What's the ML-estimated coefficient of thermal expansion of CoTaO4? It's 12.0 ppm/°C.
Using hexagonal Ca0.01Eu0.99 (No. 194)? Its ML-estimated linear thermal expansion coefficient is 31.5 10⁻⁶/K.
ZrZn2O4 datasheet
ML-estimated coefficient of thermal expansion (typ.): 9 10⁻⁶/K